Estimated by a model fitted to DFT

Crystal	Case	Theory	Remark	(0/-2) level measured from the valence band maximum [eV]
ferroelectric orthorhombic HfO2	O interstitial adjacent to Ba substituting for Hf	estimated HSE06	shallow levels aren't counted	1.76